Surrogate-model predictions

{"compound": "HfZrO4", "space_group": "Pc", "system": "Re on Zr's site next to Sc on Hf's site, an ordered alloy", "method": "ML-hybrid DFT (HSE06)", "remark": "shallow levels aren't counted", "ε(−/2−) − Ev [eV]": 4.69}
{"compound": "m-HfO2", "system": "In_Hf-N_i pair", "method": "ML-hybrid DFT (HSE06)", "remark": "shallow levels aren't counted", "ε(2+/+) − Ev [eV]": 1.36}
{"compound": "beta-Si3N4", "space_group": "P6_3/m", "system": "Sn_Si-Y_Si pair", "method": "estimated hybrid DFT (HSE06)", "remark": "shallow levels aren't counted", "ε(+/0) − Ev [eV]": 0.28}
{"compound": "4H-SiC", "space_group": "P63mc", "system": "Zn on Si's site next to interstitial C", "method": "estimated hybrid DFT (HSE06)", "remark": "shallow levels aren't counted", "ε(−/2−) − Ev [eV]": 2.66}